Estimates from a network trained on simulations

amorphous Sr-Al-Si-O (cation ratio Sr:Al:Si = 44:32:24) was studied in an ML model of a learned potential, where its mass density (ρ) equals 3.5 g/cm3.

Within ML-r²SCAN with HSE06 band edges, a Mg2Er contact to ZnO(10-10) (remark: this method failed a lab check; 4f levels left out) is found to have a barrier height ΦBn of -0.2 eV.

Within ML-r²SCAN with HSE06 band edges, a Li-on-Mg substitution in rhombohedral magnesium titanate [R3c, #161] (remark: further charges may be stable) is found to have a trap level Et − Ev (0/−) of 1.0 eV.

Within ML-r²SCAN+rVV10, a Nb(110)/Ta2O5(110) stack (remark: this method failed a lab check) is found to have a work of separation of 2.0 J/m^2.

monoclinic BiFr4Sb3 [P2_1, #4] was studied in ML-DFT (r2SCAN), where its average lattice thermal conductivity κL at 300 K without isotope scattering (Boltzmann transport equation, r2SCAN) equals 0.24 W/mK.

Nb4N5 on AlN(000-1) was studied in ML-r²SCAN with HSE06 band edges (remark: this method failed a lab check), where its barrier height ΦBn equals 2.4 eV.

Within ML-DFT (r2SCAN), orthorhombic ErGa4Ge2 [Cmmm, #65] is found to have a free-carrier plasma frequency of 6.3 eV.

amorphous Ta47Si28Y25 oxynitride with 30% N was studied in ML-hybrid DFT (HSE06) (remark: a learned potential made the glass), where its estimated bandgap with tail states equals 3.6 eV.

Fm-3m RbI(100) on Fm-3m CrN(100) was studied in ML-r²SCAN+rVV10 with HSE06 band edges, where its VBM of the film relative to the substrate equals -2.0 eV.

rhombohedral CrO3Sb [R3, #146] was studied in ML-r²SCAN+rVV10, where its CBM effective mass equals 1.6 m0.

Within ML-r²SCAN+rVV10, hexagonal BBa3O3P(10-12) [P6_3/mmc, #194] is found to have a γ_surf of 0.8 J/m^2.

KAlTe2 [Fdd2] was studied in ML-r²SCAN+rVV10, where its mh* equals 1.1 m0.

tetragonal Br4SbSc4Se [I-42m, #121] was studied in ML-DFT (r2SCAN), where its bulk modulus equals 23 GPa.

rhombohedral Ag3Se3Tb [R-3, #148] was studied in ML-DFT (r2SCAN), where its bulk modulus equals 51 GPa.

Within ML-r²SCAN+U, CaLa3Mn2TiNbO12 [P21] is found to have a mh* of 7 m0.

Within ML-DFT (r2SCAN), orthorhombic LaMnSb2(010) [Pmma, #51] is found to have an E_vac − EF of 4.2 eV.

1L MoTe2/ZrSiTe was studied in ML-r²SCAN+rVV10 with HSE06 band edges (remark: this method failed a lab check), where its barrier height ΦBn equals 1.2 eV.

amorphous Mg55S45 oxynitride with 40% N was studied in ML-DFT (r2SCAN) (remark: a learned potential made the glass), where its formation energy equals -1.9 eV per atom.

Within ML-hybrid DFT (HSE06), a neutral Se vacancy in tetragonal AgAlSe4Zn2 [I-42m, #121] (Se-rich chemical potentials) is found to have a formation energy E_f of 3.1 eV.

amorphous Zr-Hf-B-O (cation ratio Zr:Hf:B = 50:38:12) was studied in ML-r²SCAN with HSE06's shift (remark: a learned potential made the glass; this method failed a lab check), where its estimated Tauc-plot optical bandgap equals 5.2 eV.

Within ML-DFT (r2SCAN), P in Mo at 900 K is found to have an intergranular segregation free energy of -1.8 eV.

orthorhombic Hf3N4Na(100) [Cmmm, #65] was studied in ML-BEEF-vdW, on RPBE's structures, where its ΔE_ads of H* (DFT, BEEF-vdW) equals -0.2 eV.

triclinic C11H12Cl3N2O2VS [P-1, #2] was studied in ML-r²SCAN+rVV10, where its mh* equals 12 m0.

Within ML-r²SCAN with hybrid band edges, a film of amorphous La0.8Hf0.2O1.37N0.15 on 3C-SiC (remark: a learned potential made the glass; this method failed a lab check) is found to have a CBM of the insulator relative to the semiconductor of 2.4 eV.

Within ML-r²SCAN+rVV10 with HSE06 band edges, antisite Al on the Cd sublattice in triclinic Al2As6Ba3CdGe [P-1, #2] (in the growth regime where the defect forms most readily) (remark: further charges may be stable) is found to have a defect formation energy E^f for a mid-gap Fermi level of 0.4 eV.

the ErNiSb(110)/tetragonal GeO2(100) heterointerface, coincidence cell 2 was studied in ML-r²SCAN+rVV10 with HSE06 band edges (remark: 4f levels left out), where its VBM of the film relative to the substrate equals 3.7 eV.

tetragonal Ag2CaTiW [I4/mmm, #139] was studied in ML-DFT (r2SCAN), where its elastic shear modulus equals 34 GPa.

the Ga0.25Al0.75P/AlP interface, strained to GaAs (110) was studied in ML-HSE06 + SOC (remark: this method failed a lab check), where its CBM of the second layer relative to the first layer equals -0.1 eV.

Within ML-r²SCAN with HSE06's shift, amorphous Ta-doped HfO2 (13 cation % Ta) (remark: a learned potential made the glass; this method failed a lab check) is found to have an estimated Tauc-plot optical bandgap of 5.1 eV.

Within ML-DFT (r2SCAN), the (111) surface of Tb7Al4Ge6 [Amm2] is found to have a γ_surf of 1.2 J/m^2.

Within ML-r²SCAN+rVV10, amorphous germanium-arsenic-selenium (23 at.% Ge, 23 at.% As and 54 at.% Se) (remark: a learned potential made the glass) is found to have an E-modulus of 19 GPa.

a crystalline Nb3YN4/amorphous ZrO2 stack, interfacial oxygen 4.5 nm⁻² was studied in ML-DFT (r2SCAN) (remark: a learned potential made the glass; this method failed a lab check), where its WF_eff equals 4.3 eV.